{"compound": "Lu2In2Cu4Te9RuSe", "space_group": "I-4", "system": "at 300 K", "method": "ML-DFT (r2SCAN)", "lattice thermal conductivity at a crystallite size of 100 nm [W/mK]": 0.99}
{"compound": "BaCdVF₆", "space_group": "P3̄1c, No. 163", "method": "ML-r²SCAN+U", "CB1–CB2 separation within the CBM spin channel [eV]": 1.33}
{"compound": "MgHfBi2Cu2Al2", "space_group": "P-4m2", "method": "ML-DFT (r2SCAN)", "unscreened intraband plasma energy [eV]": 3.84}
{"compound": "Rb2HfF6", "space_group": "Fm-3m", "method": "ML-DFT (r2SCAN)", "estimated volume deformation potential of the minimum direct band gap [eV]": -3.16}
{"compound": "SrLaAgSe₃", "space_group": "P1, No. 1", "method": "ML-r²SCAN with spin–orbit coupling", "r²SCAN energy gap with spin-orbit interaction [eV]": 1.64}
{"compound": "Mg₄PtGa", "space_group": "P1̄, No. 2", "method": "ML-DFT (r2SCAN)", "magnetic moment [μ_B/atom]": 0.000}
{"compound": "Be₂SiON₂", "space_group": "Pmn2₁, No. 31", "method": "ML-r²SCAN+rVV10", "estimated smallest valence-to-conduction band separation at the same k-point [eV]": 6.17}
{"compound": "Na2ScGaP4O16", "space_group": "C2/m", "system": "at 300 K", "method": "ML-r²SCAN+U", "volumetric heat capacity at constant volume [MJ/(m³ K)]": 2.17}
{"compound": "Ba₅Y₆Ag₅BiP", "space_group": "Immm, No. 71", "method": "ML-DFT (r2SCAN)", "minimum reflectance of the dip [%]": 37.3}
{"compound": "AlV3O9", "space_group": "C2/c", "method": "ML-DFT (r2SCAN)", "crystal density [g/cc]": 2.77}
{"compound": "Y₃Ti₂N₄", "space_group": "P3̄m1, No. 164", "method": "ML-DFT (r2SCAN)", "ε″ (interband, 0.75 eV)": 37.1}
{"compound": "Y₆Hf₂ZrZn₆Ag₄", "space_group": "R3m, No. 160", "method": "ML-DFT (r2SCAN)", "ε″ (interband, 1.5 eV)": 24.0}
{"compound": "Na3Mo2S11", "space_group": "C2/c", "method": "ML-r²SCAN with spin–orbit coupling", "valence-band spin-splitting strength α_v [eV Å]": 0.0000}
{"compound": "LaTi2GaO7", "space_group": "Fd-3m", "method": "ML-DFT (r2SCAN)", "shear-wave speed c_s [km s⁻¹]": 4.18}
{"compound": "RhCu6Ga2", "space_group": "Fmmm", "method": "ML-DFT (r2SCAN)", "elastic modulus c33 [GPa]": 219}
{"compound": "AgBe₂InS₄", "space_group": "I4̄2m, No. 121", "method": "ML-r²SCAN shifted to the HSE06 gap", "lowest photon energy with direct absorption coefficient α_dir ≥ 10 μm⁻¹ [eV]": 3.96}
{"compound": "BaSrMg₂O₈ (010)", "space_group": "P1̄, No. 2", "system": "from the bulk band edges", "method": "ML-hybrid DFT (HSE06)", "electron affinity [eV]": 0.60}
{"compound": "La6Ga3SiSe2", "space_group": "P63/m", "method": "ML-DFT (r2SCAN)", "√⟨v_F²⟩ [×10⁵ m/s]": 2.26}
{"compound": "CuAuAl2Te4", "space_group": "I-42m", "method": "ML-r²SCAN+rVV10", "energy separation ΔE to the next valence band [eV]": 0.002}
{"compound": "Ti₆Ga₂Ge", "space_group": "P6̄2m, No. 189", "method": "ML-DFT (r2SCAN)", "θ_D [K]": 471}
{"compound": "CaGaH₅", "space_group": "Pnma, No. 62", "system": "at a temperature of 300 K", "method": "ML-DFT (r2SCAN)", "C_v-weighted anharmonic phonon linewidth as % of frequency": 6.53}
{"compound": "Gd3Hg2", "space_group": "P63/mmc", "method": "ML-DFT (r2SCAN)", "shear-wave speed c_s [km s⁻¹]": 1.42}
{"compound": "SrZn7O12", "space_group": "Im-3", "method": "ML-DFT (r2SCAN)", "cohesion energy [eV atom⁻¹]": 3.62}
{"compound": "WNi9Al2", "space_group": "P4/mmm", "method": "ML-DFT (r2SCAN)", "Pugh's ductility index (B/G)": 1.99}